Output of a DFT surrogate

Q: What does ML-r²SCAN+U give for NaLiNiW<sub>2</sub>O<sub>8</sub> (space group Pm)?
A: The Young's modulus is 135 GPa.

Task: estimate the ML-r2SCAN meta-GGA result for Li<sub>2</sub>GeCdO<sub>4</sub> (space group C2/m).
Answer: Young's modulus 111 GPa

Q: What does ML-r2SCAN meta-GGA give for Hf<sub>3</sub>Sc<sub>2</sub>Mn<sub>15</sub> (space group P321)?
A: The Young's modulus is 149 GPa.

Q: What does ML-r2SCAN meta-GGA give for BaAc<sub>4</sub>Se<sub>7</sub>S<sub>2</sub> (space group I-42d)?
A: The Young's modulus is 78 GPa.

Q: What does ML-r2SCAN meta-GGA give for NiLa(BO<sub>3</sub>)<sub>2</sub> (space group R-3)?
A: The Young's modulus is 137 GPa.

Task: estimate the ML-r2SCAN meta-GGA result for BaRa2Si3O9 (space group P-1).
Answer: Young's modulus 70 GPa

Task: estimate the ML-r2SCAN meta-GGA result for Tm2ZnNb2 (space group C2/m).
Answer: Young's modulus 85 GPa

Task: estimate the ML-r2SCAN meta-GGA result for BiGa15N16 (space group Im-3m).
Answer: Young's modulus 298 GPa

Task: estimate the ML-r2SCAN meta-GGA result for ordered Cd<sub>1.5</sub>Hg<sub>1.5</sub>Se<sub>5</sub> (space group P-6).
Answer: Young's modulus 35.2 GPa

Task: estimate the ML-r2SCAN meta-GGA result for ordered Zr<sub>0.2</sub>Hf<sub>0.8</sub>C (space group C2/m).
Answer: Young's modulus 456 GPa

Task: estimate the ML-r²SCAN+rVV10 result for CsCuI<sub>2</sub> (space group I-42d).
Answer: Young's modulus 21.3 GPa

Q: What does ML-r²SCAN+rVV10 give for Cd<sub>2</sub>SiGeAs<sub>4</sub> (space group C2/m)?
A: The Young's modulus is 79 GPa.

Q: What does ML-r²SCAN+rVV10 give for BaLaCaCu3Bi4 (space group Cc)?
A: The Young's modulus is 76 GPa.

Task: estimate the ML-r2SCAN meta-GGA result for ZnAs<sub>4</sub> (space group P2<sub>1</sub>/c).
Answer: Young's modulus 74 GPa

Task: estimate the ML-r2SCAN meta-GGA result for Mg<sub>8</sub>AlTe<sub>2</sub>P<sub>2</sub>I<sub>11</sub> (space group P2<sub>1</sub>).
Answer: Young's modulus 20.0 GPa

Q: What does ML-r²SCAN+U give for Ra<sub>3</sub>Ta<sub>23</sub>Cr<sub>4</sub>O<sub>39</sub> (space group P4/nmm)?
A: The Young's modulus is 286 GPa.